Surrogate-model predictions

formula  functional  remark  W<sub>sep</sub> [J m⁻²]
film of fcc Au(100) on tetragonal YSi<sub>2</sub>(101)  estimated r2SCAN+rVV10  -  2.81
Ir(001) on Si<sub>2</sub>N<sub>2</sub>O(010) (sinoite type)  estimated r2SCAN+rVV10  this method failed its lab check  2.76